# Learned estimates of DFT results for known or invented materials (not simulated directly)

compound & space group & theory & formation energy per atom [eV per atom] \\
\hline
monoclinic Sr4PdPt4Cd & C2/m, monoclinic & ML-r2SCAN & -0.81 \\
monoclinic Sc6Sb12Se6O7 & P2/m, monoclinic & ML-r2SCAN+rVV10 & -1.66 \\
Er2TeSO & C2/c & ML-r2SCAN & -2.76 \\
Mg3WO6 & Ia-3 & ML-r2SCAN & -2.74 \\
triclinic Ba3La3In2Co8Sn8 & P1, triclinic & ML-r2SCAN & -0.34 \\
tetragonal Cr3Ni12Ir2Pt3 & P4/mmm, tetragonal & ML-r2SCAN & -0.04 \\
triclinic CsMg5ZnAl5Te14 & P1, triclinic & ML-r2SCAN & -0.82 \\
triclinic PbTe23S12O84 & P1, triclinic & ML-r2SCAN+rVV10 & -1.19 \\
monoclinic In3AsSb2 & Cc, monoclinic & ML-HSE06 & -0.25 \\
orthorhombic Sr6AgIn5 & Cmmm, orthorhombic & ML-r2SCAN & -0.47 \\
tetragonal ScFeSb2 & P4/nmm, tetragonal & ML-r2SCAN & -0.40 \\
TlThO4 & Fdd2 & ML-r2SCAN & -2.27 \\